# Learned estimates of DFT results for real and hypothetical materials (not simulated directly)

| compound | space group | case | functional | E_m [eV] |
|---|---|---|---|---|
| tetragonal Ga6 Ti1 V1 | P4/mmm, No. 123 | interstitial Ti diffusion, path: the easiest | ML-r2SCAN on a learned potential's paths | 0.91 |